Estimates, from a fitted model

Table. ML-estimated bandgap [eV].
Cd₂Li₂O₃ = 2.85
SnP₂ = 0.88
NbIrPb [F-43m] = 0.83
Cs₂MgSn₃Se₇.₂S₀.₈ = 2.00
Mo₀.₉₆Cr₀.₀₄Se₂ [No. 187] = 1.44
Cs₂PdGe₀.₉₄Cu₀.₀₆Br₆ = 1.57
ZrH₇C₆Cl₄N = 3.38
In₀.₈Ga₀.₃₃As₀.₂P₀.₆₇ = 1.22
GaKSi₂Te₆ [No. 166] = 1.22
Cd2NiMoO6 = 2.23
CdGeN2 = 2.24
CsAuCl4 = 2.43
SnZr₀.₂Ti₀.₈Se₃ = 0.69
Co0.98Ni0.02Sb2 = 0.18
As₂S₂.₂₅Te₀.₇₅ = 1.72
K₀.₈₅Rb₀.₁₅CuO₂ = 1.51